Machine-learning estimates for possibly hypothetical materials (not simulated directly):

- Ca₂Ti₂TeO₉ in P4̄3n: ML-r²SCAN ε(0) 23.1
- amorphous boron silicon tungsten oxide (Si/(B+Si+W) = 0.35, W/(B+Si+W) = 0.13): ML-r2SCAN+rVV10 (remark: a learned potential made the glass) modulus of elasticity in tension 37.4 GPa
- ordered In₀.₂₅Ga₀.₇₅N in P4̄3m, iron atom occupying a gallium lattice site: ML-r2SCAN with HSE06 band edges (remark: further charges may be stable) (0/1−) level relative to the valence band maximum 2.44 eV
- Sr5Zr3F22 in P21212: ML-HSE predicted band gap 7.96 eV
- Pd₅In₃ in C2/c, (221) face: ML-RPBE hydrogen adsorption energy calculated with the RPBE functional -0.29 eV
- Pnma SrY₂O₄ (001) with a Fm3̄m Cu (111) overlayer: ML-r2SCAN+rVV10 (remark: this method failed a lab check) ideal work of separation 1.11 J m⁻²
- amorphous Ge31Si28Te28Se13: ML-r2SCAN+rVV10 (remark: a learned potential made the glass) modulus of elasticity in tension 39.1 GPa
- Ni (001) deposited on SrF₂ (110): ML-r2SCAN+rVV10 (remark: this method failed a lab check) ideal work of separation 0.65 J m⁻²
- TiSe₂Cl₂ in P1̄, (1̄21) face: ML-r2SCAN+rVV10 ionization energy 5.89 eV
- K₂PbZrS₄ in R3m: ML-r2SCAN+rVV10 valence-band hole effective mass 0.60 m0
- NbV₂O₆ in Pc: ML-r2SCAN+U, with HSE06's ε∞ ε(0) 34.3
- TlLiNpSe₃ in Cmcm: ML-r2SCAN+rVV10 predicted band gap 0.99 eV
- ZnGa₂SnP₄ in I4̄2m, temperature: 300: ML-r2SCAN+rVV10 direction-averaged phonon thermal conductivity of the isotopically pure crystal at 300 K from the Boltzmann transport equation with r2SCAN 60 W/mK
- Mg6PdZr5Br36 in P321, (10-10) surface: ML-r²SCAN surface energy γ 0.08 J m⁻²
- CoSi₂ (110) contact to monolayer WSe₂: ML-r2SCAN+rVV10 unrelaxed W_sep 0.51 J m⁻²
- Pm3̄m SrTiO₃ (110) contacted by Pa3̄ CuS₂ (100): ML-r2SCAN+rVV10 with HSE06 band edges (remark: this method failed a lab check) φBn 1.23 eV
- Sr₈CoNb₆O₂₄ in P3̄m1: ML-r2SCAN+U valence-band hole effective mass 5.6 m0
- MgTi₂O₅ in Cmcm, magnesium monovacancy, optimal growth conditions for forming the defect: ML-r2SCAN with HSE06 band edges (remark: further charges may be stable) formation energy for EF in the middle of the band gap 2.22 eV
- Pnma NiGe(101) on P63/mmc Ta2AlC(0001): ML-r2SCAN+rVV10 (remark: this method failed a lab check) ideal work of separation 4.43 J m⁻²
- Ba3VBiO9 in P4/nmm: ML-HSE optical permittivity ε_opt 3.77
- Bi2Mg3O6 in C2/m: ML-r2SCAN+U and HSE06 optical permittivity ε_opt 4.15
- Hf₅Si₃/Si (100) Schottky junction, with S segregated at the interface: ML-r²SCAN areal energy density of the interface 0.67 J m⁻²
- wurtz-stannite Ag₂CdGeSe₄, phosphorus atom occupying a selenium lattice site: ML-DD-RSH-CAM (remark: further charges may be stable) (0/1−) level relative to the valence band maximum 0.80 eV
- SrYbEuTaO₆ in R3̄m: ML-r²SCAN plasma frequency ωp 0.39 eV